Q: What does ML-r²SCAN+rVV10 give for Ge3SnTe4 (P4/mmm)?
A: The bulk modulus is 50.4 GPa.

Q: What does ML-r2SCAN meta-GGA give for Na5SnO3N (P21/m)?
A: The bulk modulus is 53 GPa.

Task: estimate the ML-r2SCAN meta-GGA result for SrCa4Sn2As6 (P-3m1).
Answer: bulk modulus 48.1 GPa

Task: estimate the ML-r²SCAN+U result for Mg15Ni13Ga2O30(OH)2 (Cm).
Answer: bulk modulus 181 GPa

Task: estimate the ML-r2SCAN meta-GGA result for SiP4Sb3 (P-43m).
Answer: bulk modulus 45.3 GPa

Q: What does ML-r2SCAN meta-GGA give for Tm5Mn2 (C2/c)?
A: The bulk modulus is 47.6 GPa.

Task: estimate the ML-r²SCAN+rVV10 result for GaHfSe3 (C2/m).
Answer: bulk modulus 31.8 GPa

Q: What does ML-r2SCAN meta-GGA give for LaY4Mg5 (P4/mmm)?
A: The bulk modulus is 40.9 GPa.